the HfSe3 (001)/Cu2ZnSnS4 (001) heterointerface, coincidence cell 2 was studied in ML-r²SCAN+rVV10 with HSE06 band edges, where its valence offset (film less substrate) equals -0.09 eV. the FeF2 (110)/ZnGa2O4 (110) heterointerface, coincidence cell 2 was studied in ML-r²SCAN+rVV10 with HSE06 band edges, where its valence offset (film less substrate) equals 2.14 eV. Within ML-r²SCAN+rVV10 with HSE06 band edges, the MgF2 (110)/Bi2GeTe4 (0001) heterointerface, coincidence cell 2 is found to have a valence offset (film less substrate) of -6.22 eV. Within ML-r²SCAN+rVV10 with HSE06 band edges, the rhombohedral Ga2O3 (0001)/RbMgAs (001) [P4/nmm] heterointerface is found to have a valence offset (film less substrate) of -3.43 eV. Within ML-r²SCAN+rVV10 with HSE06 band edges, Fm-3m NaF(100) on R-3m Sr3V2O8(0001) is found to have a valence offset (film less substrate) of -2.39 eV. the ScPtSb (110)/trigonal SiO2 (10-10) heterointerface was studied in ML-r²SCAN+rVV10 with HSE06 band edges, where its valence offset (film less substrate) equals 4.73 eV. the CaF2 (111)/Cu2ZnSnS4 (100) heterointerface was studied in ML-r²SCAN+rVV10 with HSE06 band edges, where its valence offset (film less substrate) equals -3.80 eV. the Cs2PbCl6 (111)/Si (110) heterointerface, coincidence cell 3 was studied in ML-r²SCAN+rVV10 with HSE06 band edges, where its valence offset (film less substrate) equals -1.84 eV. Within ML-r²SCAN+rVV10 with HSE06 band edges, P42/mnm MgSb2O6(100) on P21/c Ba3P14(10-1) is found to have a valence offset (film less substrate) of -2.45 eV. C2/c LiTa3O8(110) on F-43m CdTe(110) was studied in ML-r²SCAN+rVV10 with HSE06 band edges, where its valence offset (film less substrate) equals -3.55 eV. Within ML-r²SCAN+rVV10 with HSE06 band edges, the Sr2Nb2O7 (010)/ZnO (10-10) heterointerface is found to have a valence offset (film less substrate) of -1.32 eV. Within ML-r²SCAN+rVV10 with HSE06 band edges, I4/mmm Sr2TiO4(001) on Fd-3m Ge(100), fit 2 is found to have a valence offset (film less substrate) of -3.57 eV. Within ML-r²SCAN+rVV10 with HSE06 band edges, the InSb (110)/Sr3Ti2O7 (001) heterointerface is found to have a valence offset (film less substrate) of 2.36 eV. Fm-3m PbSe(111) on P63/m Si3N4(10-10) was studied in ML-r²SCAN+rVV10 with HSE06 band edges, where its valence offset (film less substrate) equals 1.48 eV. Within ML-r²SCAN+rVV10 with HSE06 band edges, the LiI (100)/Sr2ZnN2 (001) heterointerface is found to have a valence offset (film less substrate) of -2.19 eV. Within ML-r²SCAN+rVV10 with HSE06 band edges, the CaO2H2 (0001)/SrY2O4 (001) heterointerface is found to have a valence offset (film less substrate) of -0.96 eV.